Estimates for ideal, clean interfaces

At the ML-r2SCAN+rVV10 level, Sn (100) [I4₁/amd] on Bi₂O₂S (011) [Pnnm] (remark: this method failed a lab check: work of separation) shows a work of interfacial separation of 0.6 J m⁻².
At the ML-r2SCAN+rVV10 level, SrGa₄ (101) [I4/mmm] on Cr (110) [Im3̄m] shows a work of interfacial separation of 2.8 J m⁻².
According to ML-r2SCAN+rVV10, HfW₂ (100) [Fd3̄m] on LuMg (100) [Pm3̄m] has a work of interfacial separation of 3.9 J m⁻².
At the ML-r2SCAN+rVV10 level, BaPd (010) [Cmcm] on YNiSb (100) [F4̄3m] (remark: this method failed a lab check: work of separation) shows a work of interfacial separation of 1.4 J m⁻².
According to ML-r2SCAN+rVV10, VIr₃ (110) [Pm3̄m] on NaScO₂ (101̄4) [R3̄m] (remark: this method failed a lab check: work of separation) has a work of interfacial separation of 1.1 J m⁻².
At the ML-r2SCAN+rVV10 level, RuO₂ (100) [P4₂/mnm] on CdTe (100) [F4̄3m] (remark: this method failed a lab check: work of separation) shows a work of interfacial separation of 0.8 J m⁻².
According to ML-r2SCAN+rVV10, MgB₂ (101̄0) [P6/mmm] on W₂C (101) [Pbcn] has a work of interfacial separation of 5.8 J m⁻².
According to ML-r2SCAN+rVV10, Ni₂Si (100) [Pnma] on Ti (0001) [P6₃/mmc] has a work of interfacial separation of 4.8 J m⁻².
According to ML-r2SCAN+rVV10, Rh (100) [Fm3̄m] on PbSe (100) [Fm3̄m] (remark: this method failed a lab check: work of separation) has a work of interfacial separation of 2.4 J m⁻².
At the ML-r2SCAN+rVV10 level, Sb (0001) [R3̄m] on SrBi₂Ta₂O₉ (100) [Cmc2₁] (remark: this method failed a lab check: work of separation) shows a work of interfacial separation of 0.4 J m⁻².
At the ML-r2SCAN+rVV10 level, GdNbO₄ (010) [C2/c] on Sr₃P₄ (010) [Fdd2] shows a work of interfacial separation of 0.9 J m⁻².
At the ML-r2SCAN+rVV10 level, W (100) [Pm3̄n] on Mo₃Si (100) [Pm3̄n] shows a work of interfacial separation of 6.5 J m⁻².